Machine-learning estimates, not calculations

crystal	space group	system	method	result
zinc-blende InP	-	Ca on In's site next to Nb on In's site	ML-estimated HSE06	stabilization energy of the pair in Ca_In(-1) + Nb_In(+2) → Ca_In–Nb_In(+1) 0.65 eV
α-Al2O3	-	single Re atom replacing Al with the O_Al substitutional defect as its nearest neighbour	ML-predicted HSE06	energy lowering upon pairing, O_Al(+1) + Re_Al(+3) → O_Al–Re_Al(+4) -0.34 eV
3C-SiC	F-43m	Ca on the C site next to O in place of one C atom	ML-HSE06	binding energy of the complex formed via Ca_C(+1) + O_C(+2) → Ca_C–O_C(+3) 0.66 eV
monoclinic ZrO2	P21/c	interstitial Ni next to interstitial Zr	ML-estimated HSE06	complex binding energy, Ni_i(+1) + Zr_i(+3) → Ni_i–Zr_i(+4) 0.17 eV
low quartz (SiO2)	-	Br_O-Sr_Si complex	ML-predicted HSE06	fixed-charge binding energy (q = +3) 1.35 eV
monoclinic HfO2	-	nearest-neighbor pair of a Na_i interstitial and Si at a Hf site	ML-HSE06	binding energy of the pair in charge state 0 1.07 eV
β-Si3N4	-	Ta_Si substitutional defect with substitutional Ge on the Si site as its nearest neighbour	ML-predicted HSE06	binding energy of the +1 complex 0 eV
zinc-blende GaAs	-	Na at a Ga site next to a H_i interstitial	estimated HSE06	pair binding energy (Na_Ga(-2) + H_i(+1) → Na_Ga–H_i(-1)) 1.3 eV
α-GaN	-	complex of substitutional Fe on the Ga site and La at a site normally held by Ga at nearest-neighbour separation	ML-estimated HSE06	reaction energy gain for Fe_Ga(0) + La_Ga(+1) → Fe_Ga–La_Ga(+1) 0.44 eV
silicon	-	nearest-neighbor pair of gallium in place of one silicon atom and boron at a silicon site	ML-HSE06	binding energy for B_Si(-1) + Ga_Si(-1) → B_Si–Ga_Si(-2) -0.45 eV
cubic diamond (C)	-	single C vacancy adjacent to interstitial Ni	estimated HSE06	neutral complex dissociation energy 6.53 eV
quartz-type GeO2	-	hafnium at a germanium site next to a magnesium atom occupying a germanium site	ML-estimated HSE06	complex binding energy with E_F at mid-gap 0.67 eV
SiGe, ordered as zinc blende (the real alloy is random)	-	Be on Ge's site next to interstitial Mn	ML-HSE06	binding energy evaluated at the valence band's top 1.72 eV
β-Ga2O3	-	Cl_O substitutional defect next to substitutional Na on the Ga site	ML-predicted HSE06	binding energy (positive if they attract) (Cl_O(+1) + Na_Ga(-2) → Cl_O–Na_Ga(-1)) 1.29 eV
wurtzite ZnO	-	Mg on Zn's site next to Mn on Zn's site	surrogate HSE06	binding energy (positive if they attract) (Fermi level at the valence band's top) 0.01 eV
zinc-blende BAs	-	Al_B-Al_B complex	ML-estimated HSE06	binding energy for E_F pinned at the valence band's top -0.14 eV
alpha-SnO	P4/nmm	first-neighbour pair formed by Si occupying one Sn site and a single H interstitial	ML-estimated HSE06	binding energy (positive if they attract) (Fermi level at the valence band's top) 0.44 eV
cubic Sc2O3	Ia-3	substitutional Si on the Sc site immediately neighbouring Cl substituting for O	estimated HSE06	binding energy for Cl_O(+1) + Si_Sc(+1) → Cl_O–Si_Sc(+2) 0.72 eV
bixbyite Y2O3	-	Fe on Y's site next to Ti on Y's site	ML-HSE06	stabilization energy of the pair in Fe_Y(-1) + Ti_Y(-1) → Fe_Y–Ti_Y(-2) 0.19 eV
Ge-I	-	Al occupying one Ge site paired with interstitial K at nearest-neighbour distance	ML-estimated HSE06	charge-neutral pair binding energy 1.16 eV
InGaZnO4	P2/m	N substituting for O and one Re atom in place of a host Ga atom side by side, an ordered alloy	ML-predicted HSE06	Fermi-level-dependent binding energy at the conduction band's bottom 0.74 eV
cubic BN	-	complex of P at a N site and a Sr atom occupying a B site	ML-HSE06	pair binding energy at total charge +3 2.76 eV
wurtzite AlN	-	C_Al-Ti_Al pair	ML-estimated HSE06	reaction energy gain for C_Al(0) + Ti_Al(0) → C_Al–Ti_Al(0) 1.16 eV
anatase TiO2	-	Ta substituting for Ti immediately neighbouring Fe occupying one Ti site	ML-HSE06	energy gain upon Fe_Ti(0) + Ta_Ti(+1) → Fe_Ti–Ta_Ti(+1) 0.09 eV
bixbyite In2O3	Ia-3	Cu_i-O_i complex	ML-HSE06	binding energy with pair and constituents neutral 1.4 eV
B1 MgO	-	vacancy left by a missing O atom with a vacant O site as its nearest neighbour	ML-estimated HSE06	reaction energy gain for v_O(0) + v_O(0) → v_O–v_O(0) 0.1 eV
HfZrO4	Pc	Te on O's site next to Y on Hf's site, an ordered alloy	ML-predicted HSE06	energy lowering upon pairing, Te_O(+6) + Y_Hf(-1) → Te_O–Y_Hf(+5) 1.3 eV
cuprite Cu2O	-	Cl on O's site next to P on O's site	ML-estimated HSE06	energy gain upon Cl_O(+1) + P_O(0) → Cl_O–P_O(+1) 0.2 eV
HfSiO4	I41/amd	Cu_Si-P_Si pair	estimated HSE06	neutral-state association energy 5.63 eV
rutile SnO2	-	1NN complex of Ti substituting for Sn with the O vacancy	ML-HSE06	binding energy (Fermi level at the conduction band's bottom) 0.01 eV
fluorite CeO2	-	interstitial F next to interstitial Ni	ML-predicted HSE06	energy gain upon F_i(-1) + Ni_i(+2) → F_i–Ni_i(+1) 0.7 eV
bulk 2H-WSe2	-	substitutional Be on the W sublattice paired with substitutional Sb on the W sublattice	ML-predicted HSE06	fixed-charge binding energy for Be_W(0) + Sb_W(-1) + h⁺ → Be_W–Sb_W(0) 0.63 eV